Machine-learning estimates, not calculations

surrogate r2SCAN+rVV10 predicts that P6/mmm HfB2(10-11) on P-4m2 InGaSb2(100) [zincblende (110)] (remark: this method failed a lab check: work of separation) has an ideal work of separation of 1.62 J m-2. surrogate r2SCAN+rVV10 gives Ti9Se2 (010) on a Ti3AlN (110) substrate an ideal work of separation of 3.2 J m-2. surrogate r2SCAN+rVV10 gives CuAl2 (110) on a WS2 (0001) substrate (remark: this method failed a lab check: work of separation) an ideal work of separation of 0.5 J m-2. surrogate r2SCAN+rVV10 gives ZrSi (111) on an Al (111) substrate an ideal work of separation of 2.13 J m-2. surrogate r2SCAN+rVV10 predicts that Pnnm OsP2(101) on P-4m2 InGaAs2(100) [zincblende (110)] has an ideal work of separation of 1.49 J m-2. surrogate r2SCAN+rVV10 gives AlB2-type YSi2 (11-20) on a SrCaGe (001) substrate (remark: this method failed a lab check: work of separation) an ideal work of separation of 1.17 J m-2. surrogate r2SCAN+rVV10 gives Tl(0001) on NiSi(111) (MnP structure) (remark: this method has passed no lab check, and failed one on pairs that react) an ideal work of separation of 1.47 J m-2. surrogate r2SCAN+rVV10 predicts that PrPt2 (110) on a Ni3S2 (10-11) substrate has an ideal work of separation of 2.1 J m-2. surrogate r2SCAN+rVV10 predicts that the GeO2 (0001) (quartz type)–Co (0001) interface (remark: this method failed a lab check: a work of adhesion's change between two substrates) has an ideal work of separation of 0.34 J m-2. surrogate r2SCAN+rVV10 predicts that Ia-3 In2O3(110) on R-3m B6P(10-11) has an ideal work of separation of 2.75 J m-2. surrogate r2SCAN+rVV10 predicts that OsAl2 (001) on a Ca2Ta2O7 (100) substrate has an ideal work of separation of 1.02 J m-2. surrogate r2SCAN+rVV10 gives NbSe2 (0001) on a SnSe (100) (Pnma) substrate (remark: this method failed a lab check: work of separation) an ideal work of separation of 0.48 J m-2. surrogate r2SCAN+rVV10 predicts that Bi2Ru2O7 (100) on an IrF3 (10-14) substrate (remark: this method failed a lab check: work of separation) has an ideal work of separation of 2.12 J m-2. surrogate r2SCAN+rVV10 gives α-W (100) on a FeSn (10-10) substrate an ideal work of separation of 3.43 J m-2. surrogate r2SCAN+rVV10 gives AuBr (001) on a SrSi6N8 (100) substrate an ideal work of separation of 0.39 J m-2. surrogate r2SCAN+rVV10 predicts that Nb (110) on a HoTl (100) substrate has an ideal work of separation of 3.08 J m-2.